Estimated by a model fitted to DFT

formula	symmetry	case	functional	remark	result
SiC	P63mc	Mn migration by the interstitial mechanism, 4H, charge 0	surrogate r2SCAN	-	rate-limiting migration barrier 2.43 eV
monoclinic HfO2	P21/c	As_O-Co_i pair	estimated HSE06	shallow levels aren't counted	0/-1 level relative to the VBM 4.34 eV